# Machine-learning estimates for real and hypothetical materials (not first-principles results)

ML-DFT (r2SCAN) gives a dilute Pt solute in Cu in Fm-3m a heat of solution from its element of -0.6 eV.
ML-r²SCAN+rVV10 with HSE06 band edges predicts that tetragonal NbAs(001) on an orthorhombic AlInN<sub>2</sub>(010) [wurtzite (10-10)] substrate (remark: this method failed a lab check) has an electron barrier of 0.5 eV.
an ML model of a dielectric-dependent hybrid + SOC gives the CaSnO<sub>3</sub>/K<sub>0.5</sub>Ag<sub>0.5</sub>NbO<sub>3</sub> heterojunction, pseudomorphic on Sr<sub>0.5</sub>Pb<sub>0.5</sub>Hf<sub>0.25</sub>Ti<sub>0.75</sub>O<sub>3</sub>(001) (remark: this method failed a lab check) a hole barrier from the first layer into the second of -1.2 eV.
ML-r²SCAN+rVV10 predicts that CdAg<sub>2</sub>SiSeS<sub>3</sub> in Cm has a static permittivity of 9.
ML-r²SCAN+rVV10 predicts that amorphous Hf55Al25Ti20 oxide (remark: a learned potential made the glass) has a Young's modulus of 148 GPa.
ML-r²SCAN+rVV10 predicts that L-Mg<sub>2</sub>NF(001) covered by bct In(101) (remark: this method failed a lab check) has a work of separation of 0.8 J/m².
ML-r²SCAN with hybrid band edges predicts that a-Sc<sub>0.6</sub>Y<sub>0.4</sub>O<sub>1.5</sub> in contact with 4H-SiC (remark: a learned potential made the glass; this method failed a lab check) has an electron barrier of 0.4 eV.
ML-DFT (r2SCAN) predicts that Nb<sub>2</sub>TiS<sub>6</sub> in P6<sub>3</sub>/mcm has a phonon-limited resistivity at 300 K of 147 μΩ cm.